Formula & Functional & Remark & Result \\
\hline
CdSe0.875Te0.125/In0.5625Al0.4375As on InAs(001) & ML-HSE06+SOC & this method failed a lab check & valence-band offset (CdSe$_{0.875}$Te$_{0.125}$ minus In$_{0.5625}$Al$_{0.4375}$As) -0.5 eV \\
junction between Ge and Hg$_{0.25}$Cd$_{0.75}$S$_{0.875}$Te$_{0.125}$, strained to InP (001) & ML-HSE06+SOC & this method failed a lab check & valence-band offset (Ge minus Hg$_{0.25}$Cd$_{0.75}$S$_{0.875}$Te$_{0.125}$) 1.3 eV \\